RuSi (110) (caesium chloride structure)/Pt (001) interface by ML-r2SCAN+rVV10 (remark: this method failed a lab check) → work of separation 4.53 J/m²